Rh5Si3 (space group Pbam)
functional: ML-r²SCAN
E_coh with spin-orbit coupling: 5.8 eV per atom

Cs2ZrHBr5 (space group I4mm)
functional: ML-r2SCAN+rVV10
E_coh with spin-orbit coupling: 3.5 eV per atom

CsAuHfSe3 (space group Pnma)
functional: ML-r²SCAN
E_coh with spin-orbit coupling: 4.2 eV per atom

CsCeAgSe3 (space group P21/m)
functional: ML-r2SCAN+rVV10
E_coh with spin-orbit coupling: 4.1 eV per atom